Estimates, from a fitted model

# ML-estimated band gap E_g [eV]; ML-estimated ΔH_f [eV/atom]
Mn3ZnBiPO7 is 2.96 -2.03
Y4Ge(SO)4 is 2.66 -2.81
K2Li3GeF9 is 8.65 -3.08
GaN0.84Mg0.16 (F-43m, cubic) is 2.75 -0.66
AlTlB2Se6 is 2.04 -0.48
Sn0.96Mn0.001Co0.009W0.03O2 is 3.78 -1.99
Cs2NaBiBr6 is 2.63 -1.51
Cu2Zn0.5Cd0.5SnS4 is 1.39 -0.55